Surrogate-model predictions

We ran estimated HSE on the O_La-Mn_i complex in hexagonal La2O3 and found that its binding energy (positive if they attract) (between neutral defects) is 3.73 eV. We ran surrogate HSE on Fe on Ga's site next to Zr on Ga's site in wurtzite GaN (P63mc) and found that its binding energy (positive if they attract) (Fe_Ga(-1) + Zr_Ga(+1) → Fe_Ga–Zr_Ga(0)) is 0.71 eV. When the Ga_O-W_Al complex in theta-Al2O3 is calculated with ML-HSE (remark: shallow levels aren't counted), the transition level above valence band (-1/-2) is 6.18 eV. When the P_Si-Sc_C complex in 4H-SiC (P63mc) is calculated with surrogate HSE (remark: shallow levels aren't counted), the transition level above valence band (+1/0) is 1.2 eV. When V_Si-mediated As_Si diffusion in Si (1+ charge state) is calculated with surrogate HSE, the migration barrier is 1.15 eV. We ran estimated HSE on the B_Hf-Lu_Hf complex in ferroelectric orthorhombic HfO2 (remark: shallow levels aren't counted) and found that its transition level above valence band (+1/0) is 0.72 eV. We ran estimated HSE on interstitial C next to interstitial Ni in β-Ga2O3 (C2/m) and found that its binding energy (positive if they attract) (Fermi level at the conduction band's bottom) is 0.74 eV. We ran ML-HSE on the Re_Zn-Zn_i complex in ZnO (remark: shallow levels aren't counted) and found that its transition level above valence band (+3/+2) is 1.86 eV. When Sc on Zr's site next to Zn on Zr's site in monoclinic ZrO2 (P21/c) is calculated with ML-estimated HSE (remark: shallow levels aren't counted), the transition level above valence band (0/-1) is 0.98 eV. When Cd on Mg's site next to S on O's site in MgO (Fm-3m) is calculated with ML-estimated HSE, the binding energy (positive if they attract) (Cd_Mg(-1) + S_O(0) → Cd_Mg–S_O(-1)) is 0.43 eV. We ran ML-predicted HSE on the Sc_Zr-H_i complex in monoclinic HfZrO4 (Pc) (an ordered alloy) (remark: shallow levels aren't counted) and found that its transition level above valence band (+1/0) is 0.53 eV. When the Fe_Al-Zr_Al complex in AlN is calculated with ML-estimated HSE (remark: shallow levels aren't counted), the transition level above valence band (+1/0) is 2.61 eV. We ran ML-estimated HSE on the Mg_B-Ni_i complex in h-BN (remark: shallow levels aren't counted) and found that its transition level above valence band (0/-1) is 3.84 eV. We ran ML-HSE on the V_P-V_P complex in GaP and found that its binding energy (positive if they attract) (v_P(+1) + v_P(+1) → v_P–v_P(+2)) is 0.22 eV. When the Ni_Al-Sr_La complex in rhombohedral LaAlO3 (R-3c) is calculated with estimated HSE (remark: shallow levels aren't counted), the transition level above valence band (+2/+1) is 0.14 eV. When the Sn_Cu-Fe_i complex in cuprite Cu2O is calculated with estimated HSE (remark: shallow levels aren't counted), the transition level above valence band (+2/+1) is 0.48 eV. We ran surrogate HSE on the Cu_Hf-Ti_Si complex in tetragonal HfSiO4 (I41/amd) and found that its binding energy (positive if they attract) (Cu_Hf(-3) + Ti_Si(0) → Cu_Hf–Ti_Si(-3)) is 0.6 eV. We ran ML-estimated HSE on the Sn_Si-Zr_Si complex in β-Si3N4 (P63/m) (remark: shallow levels aren't counted) and found that its transition level above valence band (0/-2) is 3.99 eV. We ran estimated r²SCAN on interstitial vanadium diffusion in Ge (3+ charge state) and found that its migration barrier is 0.95 eV. We ran ML-predicted HSE on N on O's site next to Si on Ti's site in anatase TiO2 (I41/amd) (remark: shallow levels aren't counted) and found that its transition level above valence band (+7/+5) is 1.37 eV. We ran ML-HSE on the P_Se-Zr_W complex in 2H-WSe2 and found that its binding energy (positive if they attract) (between neutral defects) is 0.28 eV. When N on O's site next to interstitial Be in alpha-quartz SiO2 (P3221) is calculated with ML-estimated HSE, the binding energy (positive if they attract) (Fermi level at the valence band's top) is -0.69 eV. We ran ML-estimated HSE on interstitial hydrogen diffusion in bixbyite In2O3 (Ia-3) (1+ charge state) and found that its migration barrier is 0.96 eV. We ran ML-r²SCAN on W migration by the interstitial mechanism in ZnSe (F-43m) (zinc-blende, charge 0) and found that its migration barrier is 1.16 eV. When B on Si's site next to interstitial Fe in Si2N2O (Cmc21) is calculated with ML-predicted HSE, the binding energy (positive if they attract) (Fermi level at mid-gap) is 1.54 eV.